Surrogate-model predictions

| formula | method | remark | result |
|---|---|---|---|
| YB4(001) grown on CaZnF4(001) | ML-r²SCAN+rVV10 | this method failed a lab check: work of separation | work per unit area to separate the interface into two free surfaces 1.96 J/m^2 |
| MoB(001) grown on AgCu2PS4(010) | ML-r²SCAN+rVV10 | this method failed a lab check: work of separation | work per unit area to separate the interface into two free surfaces 1.5 J/m^2 |
| Pnma LaScO3(001) on F-43m BAs(110) | ML-r²SCAN+rVV10 | - | work per unit area to separate the interface into two free surfaces 1.56 J/m^2 |
| ZrTe2(0001) grown on Ti5Si4(001) | ML-r²SCAN+rVV10 | - | work per unit area to separate the interface into two free surfaces 1.35 J/m^2 |
| BaMoO3(110) grown on NaTmS2(10-14) | ML-r²SCAN+rVV10 | this method failed a lab check: work of separation | work per unit area to separate the interface into two free surfaces 0.9 J/m^2 |
| SiGe(110) grown on orthorhombic BaTiO3(010) | ML-r²SCAN+rVV10 | - | work per unit area to separate the interface into two free surfaces 1.72 J/m^2 |
| Be(0001)/corundum-structured In2O3(01−12) stack | ML-r²SCAN+rVV10 | this method failed a lab check: a work of adhesion's change between two substrates | reversible work per unit area to separate the interface into two free surfaces 2.02 J/m^2 |
| P6/mmm NbB2(0001) on F-43m BN(100) | ML-r²SCAN+rVV10 | this method failed a lab check: work of separation | work per unit area to separate the interface into two free surfaces 4.59 J/m^2 |